{"formula": "O7 Sc2 Ti2(13-1) surface", "sg": "C2/m", "xc": "ML-r2SCAN+rVV10", "ionization energy [eV]": 7.1}
{"formula": "Co3 Ni1 O8(01-12) surface", "sg": "R-3m", "xc": "ML-r2SCAN+U", "ionization energy [eV]": 6.9}
{"formula": "In2 Pt2 Te5", "sg": "Pnna", "case": "neutral Pt vacancy, Pt-rich", "xc": "ML-r2SCAN", "formation energy [eV]": 1.6}
{"formula": "Al(100) on top of V2Se9(110)", "xc": "ML-r2SCAN+rVV10 with HSE06 band edges", "remark": "this method failed a lab check", "electron barrier [eV]": 0.8}
{"formula": "Mo3Ir–amorphous ZrO2 interface", "xc": "ML-r2SCAN", "remark": "a learned potential made the glass; this method failed a lab check", "effective work function [eV]": 4.1}
{"formula": "Li1 Nb1 O2", "sg": "R3m", "case": "O vacancy, in the growth that favours it most", "xc": "ML-r2SCAN with HSE06 band edges", "remark": "further charges may be stable", "formation energy with Fermi level in mid gap [eV]": 1.1}
{"formula": "amorphous Al47Zr27Si26 oxide", "xc": "ML-r2SCAN", "remark": "a learned potential made the glass", "static dielectric constant": 10}
{"formula": "1L MoS2 in contact with RhTe2", "xc": "ML-r2SCAN+rVV10 with HSE06 band edges", "remark": "this method failed a lab check", "electron barrier [eV]": 0.8}
{"formula": "amorphous 87SiO2-7.3Ta2O5-5.6La2O3 (mol%)", "xc": "ML-r2SCAN", "remark": "a learned potential made the glass", "formation energy [eV/atom]": -3.0}
{"formula": "AgCdMn4Se8", "sg": "F-43m", "xc": "ML-HSE06", "predicted band gap [eV]": 0.0}
{"formula": "As1 H1 O5 Sn1", "sg": "C2", "xc": "ML-r2SCAN", "remark": "without LO-TO splitting", "highest zone-center phonon frequency [cm-1]": 3373}
{"formula": "As4 Tc3", "sg": "C2/m", "xc": "ML-r2SCAN", "formation energy [eV/atom]": -0.3}